Output of a DFT surrogate for known or invented materials

ordered Al4.5In1.5CN5 in I-4m2
functional: ML-DFT-r2SCAN
electronic dielectric permittivity εel (r2SCAN meta-GGA): 5.49

Ta2Ba2O7 in Cmcm, H_i
functional: an ML model of the study of a defect (r2SCAN, against HSE06's band edges)
remark: further charges may be stable
defect formation energy E_f (EF at midgap, most favorable chemical potentials): -0.35 eV